Estimates from a network trained on simulations for possibly hypothetical materials (not first-principles results).

Ba2O3Zn [No. 62], (210)-oriented surface | ML-r²SCAN | ionization potential 3.4 eV
LaSi2 on c-BN(110) | ML-r²SCAN | γ_int 2.8 J/m²
CaAgAs(10-10)/Ta4AlC3(0001) | ML-r2SCAN+rVV10 (remark: this method failed a lab check) | work of interfacial separation 3.0 J/m²
PbHfO3/BaZrO3 interface grown on BaSn0.5Ti0.5O3(001) | an ML model of a dielectric-dependent hybrid + spin-orbit coupling (remark: this method failed a lab check) | CBO (second layer − the first layer) 0.9 eV
B6CoO18ScZn6 [No. 148] | ML-HSE06 | high-frequency dielectric constant ε_∞ 3.5
amorphous Ta63Ga20Hf17 oxide | ML-r²SCAN (remark: a learned potential made the glass) | low-frequency dielectric constant 16
BaBiK [No. 62], (001)-oriented surface, from the bulk band edges | ML-r²SCAN | ionization potential 2.5 eV
C3H5N3O [No. 14] | ML-r2SCAN+rVV10 | valence-band hole effective mass 6 m0
CrSBr(001)/LaCuO3(01-12) | ML-r2SCAN+rVV10 (remark: this method failed a lab check) | work of interfacial separation 0.4 J/m²
ZrRhZn5 [P4/mmm] | ML-r²SCAN | compression modulus 114 GPa
a-Si0.7Y0.3O1.85/Ge interface | ML-r2SCAN with hybrid band edges (remark: a learned potential made the glass; this method failed a lab check) | conduction-band offset ΔE_c (barrier for electrons) 3.8 eV
monolayer antimonene/Ni(111) | ML-r2SCAN+rVV10 | unrelaxed W_sep 1.6 J/m²
Na8Se5Si4Te5 [No. 2] | ML-r2SCAN+rVV10 | compression modulus 23 GPa
Cs2LiTlF6 [Fm-3m], (110) surface | ML-r2SCAN+rVV10 | ionization potential 8.0 eV
a-Tm0.9Pr0.1O1.5/4H-SiC interface | ML-r2SCAN with hybrid band edges (remark: a learned potential made the glass; this method failed a lab check; 4f levels left out) | conduction-band offset ΔE_c (barrier for electrons) -0.1 eV
monolayer ZrS2/Ni(110) | ML-r2SCAN+rVV10 with HSE06 band edges (remark: this method failed a lab check) | Schottky barrier Φ_n 0.5 eV